{"compound": "Nd2NI", "space_group": "P63/mmc", "method": "ML-r²SCAN", "bulk resistivity at room temperature [uOhm cm]": 45.7}
{"compound": "RbAg7", "space_group": "R-3m, No. 166", "method": "ML-r²SCAN", "bulk resistivity at room temperature [uOhm cm]": 8.1}
{"compound": "Ga2Ge", "space_group": "Cmcm", "method": "ML-r²SCAN", "bulk resistivity at room temperature [uOhm cm]": 14.2}
{"compound": "LiSb2", "space_group": "Pbcm, No. 57", "method": "ML-r²SCAN", "bulk resistivity at room temperature [uOhm cm]": 42.1}
{"compound": "Mg5Pt6Tl", "space_group": "P1", "method": "ML-r²SCAN", "bulk resistivity at room temperature [uOhm cm]": 7.5}
{"compound": "Ho2TiRu3", "space_group": "P4/mmm", "method": "ML-r²SCAN", "bulk resistivity at room temperature [uOhm cm]": 6.8}
{"compound": "Ti6Zn5Fe9", "space_group": "P4_2/m, No. 84", "method": "ML-GGA-PBEsol", "bulk resistivity at room temperature [uOhm cm]": 70}
{"compound": "FeSb2O6", "space_group": "C2/c, No. 15", "method": "ML-GGA-PBEsol", "bulk resistivity at room temperature [uOhm cm]": 47}
{"compound": "CuIn3", "space_group": "Immm, No. 71", "method": "ML-r²SCAN", "bulk resistivity at room temperature [uOhm cm]": 11.7}
{"compound": "RuIrO4", "space_group": "Cmmm, No. 65", "method": "ML-GGA-PBEsol", "bulk resistivity at room temperature [uOhm cm]": 15.0}
{"compound": "Pd5GaSi", "space_group": "R-3m, No. 166", "method": "ML-PBEsol with spin–orbit coupling", "bulk resistivity at room temperature [uOhm cm]": 11.3}
{"compound": "Y12Ni3Ge4Rh9", "space_group": "P3m1", "method": "ML-GGA-PBEsol", "bulk resistivity at room temperature [uOhm cm]": 93}
{"compound": "YMgCu10", "space_group": "Pmmm, No. 47", "method": "ML-PBEsol with spin–orbit coupling", "bulk resistivity at room temperature [uOhm cm]": 9.3}
{"compound": "Y6Si2SeS3", "space_group": "Pmmn", "method": "ML-r²SCAN", "bulk resistivity at room temperature [uOhm cm]": 25.5}
{"compound": "SbAg", "space_group": "Cmcm, No. 63", "method": "ML-r²SCAN", "bulk resistivity at room temperature [uOhm cm]": 19.8}
{"compound": "Zr2Co2Zn3", "space_group": "I-4m2, No. 119", "method": "ML-PBEsol with spin–orbit coupling", "bulk resistivity at room temperature [uOhm cm]": 61}
{"compound": "SmZr2Ti3SiB5", "space_group": "P1, No. 1", "method": "ML-r²SCAN", "bulk resistivity at room temperature [uOhm cm]": 42.9}
{"compound": "CoInGa4", "space_group": "P21/c", "method": "ML-r²SCAN", "bulk resistivity at room temperature [uOhm cm]": 57}
{"compound": "Ge9Co7", "space_group": "Pm-3m, No. 221", "method": "ML-GGA-PBEsol", "bulk resistivity at room temperature [uOhm cm]": 25.2}
{"compound": "La3NiAl4", "space_group": "Pmmn, No. 59", "method": "ML-PBEsol with spin–orbit coupling", "bulk resistivity at room temperature [uOhm cm]": 122}
{"compound": "ordered Hf2.5Zr0.5B2", "space_group": "C2/m, No. 12", "method": "ML-r²SCAN", "bulk resistivity at room temperature [uOhm cm]": 67}
{"compound": "CaTi6Al4B18C2", "space_group": "Ibam, No. 72", "method": "ML-GGA-PBEsol", "bulk resistivity at room temperature [uOhm cm]": 14.5}
{"compound": "ThGe", "space_group": "Pnma, No. 62", "method": "ML-r²SCAN", "bulk resistivity at room temperature [uOhm cm]": 71}
{"compound": "In2Sn7Te10", "space_group": "P4/mmm, No. 123", "method": "ML-r²SCAN", "bulk resistivity at room temperature [uOhm cm]": 95}
{"compound": "MoFeB", "space_group": "Cmcm, No. 63", "method": "ML-r²SCAN", "bulk resistivity at room temperature [uOhm cm]": 31.4}
{"compound": "Cr5B", "space_group": "Pmmn, No. 59", "method": "ML-r²SCAN", "bulk resistivity at room temperature [uOhm cm]": 59}
{"compound": "Ti4P5", "space_group": "I4/m, No. 87", "method": "ML-r²SCAN", "bulk resistivity at room temperature [uOhm cm]": 36.0}
{"compound": "Ca3MnZn6Pd9", "space_group": "Pnma, No. 62", "method": "ML-r²SCAN", "bulk resistivity at room temperature [uOhm cm]": 17.8}
{"compound": "elemental antimony", "space_group": "Cmce, No. 64", "method": "ML-PBEsol with spin–orbit coupling", "bulk resistivity at room temperature [uOhm cm]": 49}
{"compound": "SrGe3Si4", "space_group": "R-3m, No. 166", "method": "ML-GGA-PBEsol", "bulk resistivity at room temperature [uOhm cm]": 39.3}
{"compound": "HfZn2", "space_group": "P63/mmc", "method": "ML-r²SCAN", "bulk resistivity at room temperature [uOhm cm]": 39.9}
{"compound": "La6In2Pd", "space_group": "P-62m, No. 189", "method": "ML-r²SCAN", "bulk resistivity at room temperature [uOhm cm]": 193}